Calculated results with some random noise added

crystal; space group; system; functional; remark; result
monoclinic HfO2; -; complex of a S dopant on an O site and interstitial Li; approximate DFT-HSE06; "some electrons of S_O–Li_i(0) may be the host's own; a level of S_O–Li_i may be missing"; E(+/0) - E_VBM 4.89 eV
beta-Ga2O3; -; complex of a Hf dopant on a Ga site and a Sn dopant on a Ga site; approximate DFT-HSE06; -; pair binding energy for neutral defects (positive = bound) -0.04 eV
α-Al2O3; R-3c; Mg on Al's site next to Zn on Al's site; approximate DFT-HSE06; -; E(-/2-) - E_VBM 1.43 eV
HfZrO4; Pc; vacancy of Hf next to a vacancy of O, an ordered alloy; approximate DFT-HSE06; -; E(2-/3-) - E_VBM 4.98 eV
4H-SiC; -; complex of a Be dopant on a Si site and a P dopant on a Si site; approximate DFT-HSE06; -; pair binding energy for Be_Si⁻ + P_Si⁺ → (Be_Si–P_Si)⁰ (positive = bound) 0.91 eV
monoclinic ZrO2; P21/c; Al on Zr's site next to La on Zr's site; approximate DFT-HSE06; -; pair binding energy for Al_Zr⁻ + La_Zr⁻ → (Al_Zr–La_Zr)²⁻ (positive = bound) 0.07 eV
GaN; -; complex of a C dopant on a Ga site and a Mg dopant on a Ga site; approximate DFT-HSE06; -; pair binding energy for Fermi level in the middle of the gap (positive = bound) 0.74 eV